Surrogate-model predictions

- trigonal SiO2(10-11) covered by CoGa(110): ML-predicted r2SCAN+rVV10 (remark: this method failed a lab check: work of separation) work of interfacial separation 1.74 J m⁻²
- CoSn2(101) covered by WB2(0001): ML-predicted r2SCAN+rVV10 work of interfacial separation 3.46 J m⁻²